A fitted model's guesses for materials that may not exist:

Crystal & Space group & System & Functional & Remark & Result \\
\hline
amorphous 39Al$_{2}$O$_{3}$-52.9HfO$_{2}$-8.1Ta$_{2}$O$_{5}$ (mol%) & - & - & ML-r²SCAN+rVV10 & a learned potential made the glass & mass per unit volume 6.53 g cm⁻³ \\
tetragonal Ag2CuTaTe4 (silver copper tantalum telluride) & P-42m, no. 111 & (001) slab, from the bulk band edges & ML-r²SCAN+rVV10 & - & ionization energy 4.34 eV \\
Cu$_{2}$WS$_{4}$(001) (I-42m)/CaO(100) (Fm-3m) & - & - & ML-r²SCAN+rVV10 with HSE06 band edges & - & E$_{v}$(film) - E$_{v}$(substrate) -0.79 eV \\
tetragonal Co$_{24}$Mn$_{3}$Sn$_{5}$(001) & P4/mmm & - & ML-DFT-r2SCAN & - & surface formation energy 0.94 J/m2 \\